Task: estimate the ML-r²SCAN with HSE06 band edges result for aluminum substituting for oxygen (Al$_{\mathrm{O}}$) in Sc$_{2}$TeO$_{5}$ (space group Pnma, orthorhombic) (growth conditions most conducive to defect formation) (remark: further charges may be stable).
Answer: defect formation energy ΔH$_{D}$,q (q = +2, E$_{F}$ = E$_{V}$) 1.59 eV

Q: What does ML-r²SCAN with HSE06 band edges give for Ca vacancy in CaZnF4 (space group I41/a) (in the growth that favours it most) (remark: further charges may be stable)?
A: The defect formation energy ΔH$_{D}$,q (q = +2, E$_{F}$ = E$_{V}$) is 3.36 eV.

Q: What does ML-r²SCAN+rVV10 with HSE06 band edges give for a selenium vacancy (V$_{\mathrm{Se}}$) in Sc$_{2}$Se$_{2}$O (space group I4$_{1}$md, tetragonal) (growth conditions most conducive to defect formation) (remark: further charges may be stable)?
A: The defect formation energy ΔH$_{D}$,q (q = +2, E$_{F}$ = E$_{V}$) is -0.89 eV.

Q: What does ML-r²SCAN+rVV10 with HSE06 band edges give for a silver self-interstitial (Ag$_{\mathrm{i}}$) in RaAgSb (space group P6$_{3}$/mmc, hexagonal) (growth conditions most conducive to defect formation) (remark: further charges may be stable)?
A: The defect formation energy ΔH$_{D}$,q (q = +2, E$_{F}$ = E$_{V}$) is 1.98 eV.

Q: What does ML-r²SCAN with HSE06 band edges give for interstitial S in ScBS3 (space group R-3c) (in the growth that favours it most) (remark: further charges may be stable)?
A: The defect formation energy ΔH$_{D}$,q (q = +2, E$_{F}$ = E$_{V}$) is 0.34 eV.

Q: What does ML-r²SCAN with HSE06 band edges give for a magnesium vacancy (V$_{\mathrm{Mg}}$) in ordered Zn$_{0.75}$Mg$_{0.25}$Se (space group P$\bar{4}$3m, cubic) (growth conditions most conducive to defect formation) (remark: further charges may be stable)?
A: The defect formation energy ΔH$_{D}$,q (q = +2, E$_{F}$ = E$_{V}$) is 1.33 eV.

Task: estimate the ML-r²SCAN with HSE06 band edges result for beryllium substituting for boron (Be$_{\mathrm{B}}$) in MgSn(BO$_{3}$)$_{2}$ (space group R$\bar{3}$, rhombohedral) (growth conditions most conducive to defect formation) (remark: further charges may be stable).
Answer: defect formation energy ΔH$_{D}$,q (q = +2, E$_{F}$ = E$_{V}$) 1.16 eV

Task: estimate the ML-r²SCAN with HSE06 band edges result for carbon substituting for oxygen (C$_{\mathrm{O}}$) in Sr$_{3}$(AsO$_{4}$)$_{2}$ (space group R$\bar{3}$m, rhombohedral) (growth conditions most conducive to defect formation) (remark: further charges may be stable).
Answer: defect formation energy ΔH$_{D}$,q (q = +2, E$_{F}$ = E$_{V}$) -1.66 eV